Rough figures, taken from calculations and perturbed at random

According to approximate HSE06, Li occupying one Ga site adjacent to B on the Ga sublattice in wurtzite GaN has a 0/-1 level below the conduction band minimum of 2.24 eV.
At the approximate HSE06 level, titanium substituting for gallium beside tin replacing a gallium atom in β-Ga2O3 shows a +2/+1 level below the conduction band minimum of 1.1 eV.